Estimates, from a fitted model

compound | ML-estimated shear modulus [GPa]
BTaTi | 148
ZnCsPd₂S₂ | 17.3
Y₂₃C₆ | 31.5
Mo₂C₀.₉N₀.₁ (No. 60) | 143
Cu₂Al₀.₁Ge₀.₉S₃ | 30.4
Te₃Ni₀.₈₅Co₀.₁₅ | 29.1
Fe8C | 79
Mn₂GaW₂ | 97